Estimates for ideal, clean interfaces

At the surrogate r2SCAN+rVV10 level, Pt (110)/SrSn (111) shows a work of separation of 3.41 J/m^2.
According to surrogate r2SCAN+rVV10, Cmcm SrSn(010) on P63/mmc BaAgP(0001) (remark: this method failed a lab check: work of separation) has a work of separation of 0.46 J/m^2.
According to surrogate r2SCAN+rVV10, Pm-3m TiIr3(110) on Pm-3n Mo3Ga(110) has a work of separation of 6.38 J/m^2.
According to surrogate r2SCAN+rVV10, PtIn₂ (111)/NiSb₂ (010) has a work of separation of 1.41 J/m^2.
At the surrogate r2SCAN+rVV10 level, Ti₃AlN (100)/TiSi₂ (010) [Fddd] shows a work of separation of 2.76 J/m^2.
According to surrogate r2SCAN+rVV10, Pt₆Si₅ (001)/Co₂MnSn (111) has a work of separation of 4.13 J/m^2.
According to surrogate r2SCAN+rVV10, ScNi₂ (111)/InSb (111)A (remark: this method failed a lab check: work of separation) has a work of separation of 2.28 J/m^2.
According to surrogate r2SCAN+rVV10, Cu₃Au (100)/TiSi (001) has a work of separation of 3.26 J/m^2.
At the surrogate r2SCAN+rVV10 level, P21 HfZrO4(001) [ferroelectric hafnia (100)] on R-3m BaSiF6(10-10) shows a work of separation of 0.47 J/m^2.
At the surrogate r2SCAN+rVV10 level, NbC (100)/ZrB₁₂ (111) shows a work of separation of 2.96 J/m^2.
At the surrogate r2SCAN+rVV10 level, Pnnm FeAs2(001) on I41/a CaWO4(101) shows a work of separation of 0.69 J/m^2.
At the surrogate r2SCAN+rVV10 level, Rb₂CaH₄ (001)/InSb (110) shows a work of separation of 0.2 J/m^2.
At the surrogate r2SCAN+rVV10 level, Rh (111)/SrF₂ (111) (fluorite structure) (remark: this method failed a lab check: a work of adhesion's change between two substrates) shows a work of separation of 0.64 J/m^2.
At the surrogate r2SCAN+rVV10 level, RhSi (100)/NaI (100) (remark: this method failed a lab check: work of separation) shows a work of separation of 0.7 J/m^2.
According to surrogate r2SCAN+rVV10, Pd₃Te₂ (010)/Sr₂Ru₃O₁₀ (101̄) has a work of separation of 1.16 J/m^2.
At the surrogate r2SCAN+rVV10 level, Ti₃Al (202̄1)/ThRh₃ (111) shows a work of separation of 4.48 J/m^2.